Rh<sub>3</sub>Pt [Pm-3m], (210) slab; an ML model of the study of adsorption in HSE06+D4 (starting from r2SCAN's structures); HSE06-D4 E<sub>ad</sub> of O: 0.4 eV